Estimated by a model fitted to DFT

[ML-predicted HSE06] β-Ga2O3, vacancy of O next to interstitial Li (remark: shallow levels aren't counted): location of ε(+3/+1) above the valence band edge = 2.39 eV
[ML-estimated HSE06] wurtzite AlN, Ge replacing an Al atom paired with a K atom at an interstitial site (remark: shallow levels aren't counted): energy of the +2/0 transition above the valence band top = 3.93 eV
[ML-HSE06] 3C-GaP, Ca_Ga-Ta_Ga complex (remark: shallow levels aren't counted): thermodynamic charge transition level (0/-1) from the valence band = 1.68 eV
[estimated HSE06] 4H-SiC, interstitial Be in the first coordination shell of a single O atom replacing C (remark: shallow levels aren't counted): +1/0 thermodynamic level (from VBM) = 2.21 eV
[estimated HSE06] beta-Si3N4, substitutional Zr on the Si site immediately neighbouring the K interstitial (remark: shallow levels aren't counted): +1/0 level relative to the VBM = 3.75 eV
[estimated HSE06] α-quartz SiO2, Ge-on-Si substitution directly beside one Cd atom in place of a host Si atom (remark: shallow levels aren't counted): energy of the 0/-1 transition above the valence band top = 1.86 eV
[surrogate HSE06] zinc-blende InP (F-43m), Sb_In substitutional defect and substitutional Al on the In site on neighbouring sites (remark: shallow levels aren't counted): ε(+2/+1) − E_V = 0.81 eV
[surrogate HSE06] CuAu-I ordered InGaAs2 (P-4m2), K-on-In substitution and Si on the Ga sublattice on neighbouring sites, an ordered alloy (remark: shallow levels aren't counted): transition level above valence band (0/-1) = 0.12 eV
[estimated HSE06] α-Al2O3, nearest-neighbor pair of Sr substituting for Al and Mo at an Al site (remark: shallow levels aren't counted): transition level above valence band (0/-1) = 4.84 eV
[ML-predicted HSE06] monoclinic HfO2, nearest-neighbour configuration of Li substituting for Hf and an extra H atom between lattice sites (remark: shallow levels aren't counted): transition level above valence band (-2/-4) = 5.01 eV
[ML-estimated HSE06] zinc-blende GaAs, niobium on the gallium site next to substitutional strontium on the gallium sublattice (remark: shallow levels aren't counted): ε(0/-1) above the valence band maximum = 1.02 eV
[surrogate HSE06] monoclinic ZrO2, rhenium substituting for zirconium paired with a Sc_Zr substitution (remark: shallow levels aren't counted): 0/-1 ionization level above the VBM = 3.9 eV
[surrogate HSE06] hexagonal La2O3, nearest-neighbour configuration of Al on the La sublattice and one Mo atom in place of a host La atom (remark: shallow levels aren't counted): E(-2/-3) − E_VBM = 4.79 eV
[ML-estimated HSE06] crystalline InGaZnO4, with Ga and Zn ordered in rows, first-neighbour pair formed by substitutional As on the O site and one Al atom in place of a host Zn atom (remark: shallow levels aren't counted): transition level for +4/+2 relative to the VBM = 0.77 eV
[ML-estimated HSE06] cubic BN, Sc substituting for B paired with a missing N atom (remark: shallow levels aren't counted): ε(+2/+1) − E_V = 0.93 eV
[surrogate HSE06] c-Si, substitutional Te on the Si site paired with a single Li interstitial at nearest-neighbour distance (remark: shallow levels aren't counted): location of ε(+2/+1) above the valence band edge = 0.34 eV
[ML-predicted HSE06] bixbyite In2O3 (Ia-3), Ca_In substitution beside Ca on the In site (remark: shallow levels aren't counted): transition level above valence band (-1/-2) = 1.41 eV
[ML-predicted HSE06] rutile GeO2, P_O-S_O complex (remark: shallow levels aren't counted): energy of the +3/+1 transition above the valence band top = 1.34 eV
[ML-predicted HSE06] rutile SnO2, Si on O's site next to interstitial F (remark: shallow levels aren't counted): energy of the +1/0 transition above the valence band top = 2.6 eV
[ML-predicted HSE06] cubic CaF2, W on Ca's site next to interstitial Ni (remark: shallow levels aren't counted): transition level for +2/+1 relative to the VBM = 5.24 eV
[ML-HSE06] B3 AlAs, first-neighbour pair formed by the Ca_Al substitutional defect and N occupying one As site (remark: shallow levels aren't counted): E(0/-1) − E_VBM = 0.27 eV
[surrogate HSE06] ZrSiO4 (I41/amd), In substituting for Zr paired with a vacant Zr site at nearest-neighbour distance (remark: shallow levels aren't counted): location of ε(+1/0) above the valence band edge = 0.62 eV
[ML-HSE06] MgO (Fm-3m), Te-on-O substitution and Li substituting for Mg on neighbouring sites (remark: shallow levels aren't counted): transition level for +3/+2 relative to the VBM = 0.98 eV
[ML-estimated HSE06] cubic BAs (F-43m), nearest-neighbor pair of a S_As substitution and Li in place of one B atom (remark: shallow levels aren't counted): +1/0 charge-state transition energy above the VBM = 0.04 eV
[surrogate HSE06] anatase TiO2, Si_O-F_i pair (remark: shallow levels aren't counted): E(+1/-1) − E_VBM = 3.12 eV
[ML-HSE06] HfZrO4 (Pc), vacant O site beside Mg at a Zr site, an ordered alloy (remark: shallow levels aren't counted): ε(-2/-4) referenced to the valence band edge = 5.45 eV
[ML-estimated HSE06] cuprite Cu2O, extra C atom between lattice sites adjacent to Sc substituting for Cu (remark: shallow levels aren't counted): +1/0 ionization level above the VBM = 0.54 eV
[ML-estimated HSE06] 2H-MoS2 (P63/mmc), As_S-V_S pair (remark: shallow levels aren't counted): location of ε(-1/-2) above the valence band edge = 1.1 eV
[estimated HSE06] diamond, Pt_C substitution next to silicon replacing a carbon atom (remark: shallow levels aren't counted): location of ε(+2/+1) above the valence band edge = 0.5 eV
[estimated HSE06] wurtzite GaN, complex of F on the N site and a Cu atom at an interstitial site (remark: shallow levels aren't counted): ε(+3/+1) − E_V = 1.63 eV
[ML-HSE06] 2H-WS2, single Ga atom replacing W in the first coordination shell of one Be atom in an interstitial position (remark: shallow levels aren't counted): ε(0/-1) − E_V = 0.44 eV